orthorhombic Rh2IrZn (Amm2, orthorhombic) / ML-r2SCAN / reflection dip wavelength λ_dip: 537 nm
Sc15Bi2Sb14As3 (I4/mmm) / ML-r2SCAN+rVV10 / reflection dip wavelength λ_dip: 558 nm
CrTa2Te6 (Fmm2) / ML-r2SCAN+rVV10 / reflection dip wavelength λ_dip: 538 nm
tetragonal Sr2Pt4ZnGa3 (P-4m2, tetragonal) / ML-r2SCAN / reflection dip wavelength λ_dip: 446 nm
Sc2Mg2Ir4C (I4/mmm) / ML-r2SCAN / reflection dip wavelength λ_dip: 505 nm
tetragonal YCo2Ag (P4/mmm, tetragonal) / ML-r2SCAN / reflection dip wavelength λ_dip: 518 nm
SrAuAs (P3m1) / ML-r2SCAN / reflection dip wavelength λ_dip: 538 nm
monoclinic TiTa2Nb6 (C2/m, monoclinic) / ML-r2SCAN / reflection dip wavelength λ_dip: 507 nm